Estimates, from a fitted model

# ML-estimated band gap energy [eV]; ML-estimated Vickers hardness H_V [GPa]; ML-estimated formation energy [eV/at.]; ML-estimated static dielectric constant
BaTl2H2Se5: 1.51, 0.9, -0.58, 16
La5As2Se9Cl3: 1.97, 2.0, -1.74, 16
WS1.25Se0.75: 1.90, 5.4, -0.81, 12
In0.7Ga0.2As0.8P0.3: 0.90, 4.5, -0.31, 14
cubic In2Te2Se (F-43m): 1.07, 1.4, -0.50, 12
AgCd0.12Zn2.88GaS5: 2.86, 2.9, -0.86, 9
Al0.14Ga0.86As: 1.58, 6.5, -0.45, 13
PtAs1.8P0.2: 0.44, 12, -0.59, 27
DyRbSe2: 3.05, 1.6, -1.97, 11
Pb0.3Sn0.8Se0.2Te0.7: 0.19, 0.73, -0.34, 180
Ta2Ni3O8: 3.32, 9, -2.24, 14
RbGaSe2O8: 4.59, 3.4, -1.32, 6.8
Li2Zn(GeSe3)2: 2.32, 2.7, -0.73, 9
K0.8Cs0.2LiSe: 3.24, 1.1, -1.40, 8
Zn0.98Be0.02Te: 2.35, 1.3, -0.60, 10
Ga2Se2S7: 2.30, 1.4, -0.41, 7.8
K3Dy2MoClO7: 3.47, 2.8, -2.74, 9
RbRe3S4Br2: 2.01, 1.8, -0.80, 10
Y1.52In0.48O3: 4.67, 9, -3.45, 12
AgMg0.2Hg0.8AsS3: 1.94, 1.3, -0.27, 17
Sn0.58Ge0.42Se: 0.96, 0.9, -0.39, 26
AgCuHgSi0.7Ge0.3S4: 1.75, 2.2, -0.42, 12
La2Zn3O6: 3.84, 6.0, -2.68, 22
BLuS3: 2.94, 3.9, -1.37, 12